Estimates for ideal, clean interfaces

estimated r2SCAN+rVV10 run on Ni3Se2(01-12) (R32) on top of InN(11-20) (P63mc) (remark: this method failed a lab check: work of separation) finished: work of separation W_sep = 0.77 J m-2
estimated r2SCAN+rVV10 run on PbSb2O6(11-20) (P-31m) on top of K3Bi(0001) (P63/mmc) finished: work of separation W_sep = 0.97 J m-2
estimated r2SCAN+rVV10 run on In(110) (I4/mmm) on top of KZnF3(100) (Pm-3m) (remark: this method failed a lab check: work of separation) finished: work of separation W_sep = 0.47 J m-2
estimated r2SCAN+rVV10 run on BaAg5(0001) (P6/mmm) on top of Ba3V2O8(0001) (R-3m) (remark: this method failed a lab check: work of separation) finished: work of separation W_sep = 0.96 J m-2